A fitted model's guesses.

Within ML-HSE06 with spin–orbit coupling, the interface of In₀.₁₈₇₅Al₀.₀₆₂₅Ga₀.₇₅As with Mg₀.₃₁₂₅Zn₀.₆₈₇₅Se, strained to ZnSe (001) (remark: this method failed a lab check) is found to have a CBM of Zn₀.₆₈₇₅Mg₀.₃₁₂₅Se relative to In₀.₁₈₇₅Al₀.₀₆₂₅Ga₀.₇₅As of 0.28 eV.
the interface of Cd₀.₃₁₂₅Zn₀.₆₈₇₅Se with Zn₀.₅₆₂₅Hg₀.₁₈₇₅Mg₀.₂₅Se, strained to ZnS₀.₅Se₀.₅ (110) was studied in ML-HSE06 with spin–orbit coupling (remark: this method failed a lab check), where its CBM of Zn₀.₅₆₂₅Hg₀.₁₈₇₅Mg₀.₂₅Se relative to Zn₀.₆₈₇₅Cd₀.₃₁₂₅Se equals -0.09 eV.
the interface of AlSb with Ga₀.₇₅Al₀.₂₅Sb, strained to InAs (001) was studied in ML-HSE06 with spin–orbit coupling (remark: this method failed a lab check), where its CBM of Al₀.₂₅Ga₀.₇₅Sb relative to AlSb equals -0.18 eV.
Within ML-HSE06 with spin–orbit coupling, In0.9375Al0.0625As/GaSb on InAs(110) (remark: this method failed a lab check) is found to have a CBM of GaSb relative to In₀.₉₃₇₅Al₀.₀₆₂₅As of 0.89 eV.
Within ML-HSE06 with spin–orbit coupling, the interface of AlSb with In₀.₀₆₂₅Al₀.₉₃₇₅As₀.₃₇₅Sb₀.₆₂₅, strained to AlSb (001) (remark: this method failed a lab check) is found to have a CBM of In₀.₀₆₂₅Al₀.₉₃₇₅As₀.₃₇₅Sb₀.₆₂₅ relative to AlSb of -0.29 eV.
the interface of InP₀.₈₁₂₅As₀.₁₈₇₅ with Al₀.₆₈₇₅In₀.₃₁₂₅As, strained to InP (001) was studied in ML-HSE06 with spin–orbit coupling (remark: this method failed a lab check), where its CBM of In₀.₃₁₂₅Al₀.₆₈₇₅As relative to InAs₀.₁₈₇₅P₀.₈₁₂₅ equals 0.59 eV.
Within ML-HSE06 with spin–orbit coupling, the interface of Zn₀.₃₁₂₅Mg₀.₆₈₇₅S₀.₀₆₂₅Te₀.₉₃₇₅ with Hg₀.₁₂₅Zn₀.₃₇₅Cd₀.₅Te, strained to GaSb (001) (remark: this method failed a lab check) is found to have a CBM of Hg₀.₁₂₅Zn₀.₃₇₅Cd₀.₅Te relative to Zn₀.₃₁₂₅Mg₀.₆₈₇₅S₀.₀₆₂₅Te₀.₉₃₇₅ of -0.68 eV.
the interface of GaSb with In₀.₉₃₇₅Al₀.₀₆₂₅As₀.₅₆₂₅Sb₀.₄₃₇₅, strained to In₀.₈₇₅Al₀.₁₂₅As (001) was studied in ML-HSE06 with spin–orbit coupling (remark: this method failed a lab check), where its CBM of In₀.₉₃₇₅Al₀.₀₆₂₅As₀.₅₆₂₅Sb₀.₄₃₇₅ relative to GaSb equals -0.66 eV.
Within ML-HSE06 with spin–orbit coupling, the interface of In₀.₂₅Ga₀.₇₅As₀.₀₆₂₅Sb₀.₉₃₇₅ with Al₀.₂₅In₀.₇₅P, strained to GaAs (001) (remark: this method failed a lab check) is found to have a CBM of In₀.₇₅Al₀.₂₅P relative to In₀.₂₅Ga₀.₇₅As₀.₀₆₂₅Sb₀.₉₃₇₅ of 0.22 eV.
Within ML-HSE06 with spin–orbit coupling, In0.5625Al0.0625Ga0.375As/In0.1875Al0.8125As0.8125Sb0.1875 on AlP(001) (remark: this method failed a lab check) is found to have a CBM of In₀.₁₈₇₅Al₀.₈₁₂₅As₀.₈₁₂₅Sb₀.₁₈₇₅ relative to In₀.₅₆₂₅Al₀.₀₆₂₅Ga₀.₃₇₅As of 0.09 eV.
the interface of Ga₀.₃₁₂₅Al₀.₆₈₇₅Sb with Al₀.₇₅In₀.₂₅As, strained to AlSb (110) was studied in ML-HSE06 with spin–orbit coupling (remark: this method failed a lab check), where its CBM of In₀.₂₅Al₀.₇₅As relative to Al₀.₆₈₇₅Ga₀.₃₁₂₅Sb equals -0.78 eV.
CdSe/In0.5Al0.5P on In0.125Ga0.875As(001) was studied in ML-HSE06 with spin–orbit coupling (remark: this method failed a lab check), where its CBM of In₀.₅Al₀.₅P relative to CdSe equals 0.84 eV.
Within ML-HSE06 with spin–orbit coupling, the interface of Al₀.₃₇₅In₀.₆₂₅As with Al₀.₁₈₇₅In₀.₈₁₂₅As, strained to InP (110) (remark: this method failed a lab check) is found to have a CBM of In₀.₈₁₂₅Al₀.₁₈₇₅As relative to In₀.₆₂₅Al₀.₃₇₅As of -0.23 eV.
the interface of ZnS₀.₀₆₂₅Se₀.₈₁₂₅Te₀.₁₂₅ with GaAs, strained to GaAs (001) was studied in ML-HSE06 with spin–orbit coupling (remark: this method failed a lab check), where its CBM of GaAs relative to ZnS₀.₀₆₂₅Se₀.₈₁₂₅Te₀.₁₂₅ equals -0.12 eV.
Within ML-HSE06 with spin–orbit coupling, the interface of GaSb₀.₆₈₇₅As₀.₃₁₂₅ with Al₀.₁₂₅Ga₀.₈₇₅As₀.₆₂₅Sb₀.₃₇₅, strained to GaAs (110) (remark: this method failed a lab check) is found to have a CBM of Al₀.₁₂₅Ga₀.₈₇₅As₀.₆₂₅Sb₀.₃₇₅ relative to GaAs₀.₃₁₂₅Sb₀.₆₈₇₅ of 0.15 eV.
Within ML-HSE06 with spin–orbit coupling, the interface of Ga₀.₁₈₇₅In₀.₈₁₂₅As with Ga₀.₄₃₇₅Al₀.₅₆₂₅Sb, strained to In₀.₂₅Al₀.₇₅As (001) (remark: this method failed a lab check) is found to have a CBM of Al₀.₅₆₂₅Ga₀.₄₃₇₅Sb relative to In₀.₈₁₂₅Ga₀.₁₈₇₅As of 0.84 eV.